Machine-learned estimates follow: all values approximate what the named method would give, and none is a calculation or measurement. Some random noise has been added.

The table lists the estimated HSE06 binding energy (cost of moving the two defects far apart, all species neutral) for a pair of adjacent defects in GaN (P63mc) comprising a vacancy on the Ga sublattice and Sr on the Ga sublattice as 1.5 eV.
The neutral-pair binding energy (positive when the pair is more stable than its separate neutral parts) for the Cr_i defect and Si on the Ti sublattice on neighbouring sites in TiO2 (I41/amd), according to estimated HSE06, is about 0.24 eV.
What does estimated HSE06 give for the association energy (energy released on pairing, with all species neutral) of a defect pair in HfSiO4 (I41/amd) with an interstitial Au atom next to B at an interstitial site? 3.5 eV.
This section concerns the As-on-O substitution in the first coordination shell of one Mn atom in place of a host La atom in hexagonal La2O3, whose neutral complex binding energy in estimated HSE06 is 1.2 eV.
As for a defect pair in BN (P63/mmc) with Mo at an interstitial site next to the Sc interstitial, the pair binding strength (energy by which the neutral pair lies below its separate neutral constituents) with estimated HSE06 comes out at 2.65 eV.
For the neutral-pair binding energy (positive when the pair is more stable than its separate neutral parts) of the C_i defect in the first coordination shell of one O atom in place of a host C atom in SiC (F-43m), estimated HSE06 yields 3.2 eV.
Modelling the first-neighbour pair formed by the H_As substitutional defect and Br substituting for As in zinc-blende BAs with estimated HSE06, one finds that the association energy (energy released on pairing, with all species neutral) is 1.5 eV.
Within estimated HSE06, the defect-defect binding energy for Bi on the Se sublattice next to Ru at an interstitial site in bulk 2H-WSe2 (remark: all defects neutral) comes to 0.72 eV.
With the estimated HSE06 functional, the pair dissociation energy (energy needed to split the neutral pair into isolated neutral defects) for the Pd-on-Ga substitution and interstitial S in adjacent positions in the β-Ga2O3 lattice works out to about 1.4 eV.
The estimated HSE06 number for the binding energy (separated minus paired, all defects neutral) of Sb on the O sublattice and one Cu atom in an interstitial position side by side in α-Al2O3 is about 4.6 eV.
Modelling a single Cu interstitial with one Si atom in place of a host O atom as its nearest neighbour in monoclinic ZrO2 with estimated HSE06, one finds that the binding energy (separated minus paired, all defects neutral) is 1.9 eV.
The estimated HSE06 value of the binding energy (energy released when two neutral defects form a neutral pair) for substitutional As on the O site with substitutional Be on the Ti site as its nearest neighbour in anatase TiO2 is 2.9 eV.
Checked the estimated HSE06 neutral-pair binding energy for Ga2O3 containing Ni substituting for Ga and As on the Ga sublattice as nearest neighbours and got about 0.78 eV.
The binding energy (separated minus paired, all defects neutral) for the nearest-neighbour pair of Ru at an interstitial site and the Re_Al substitutional defect in AlAs (F-43m), according to estimated HSE06, is 1.16 eV.
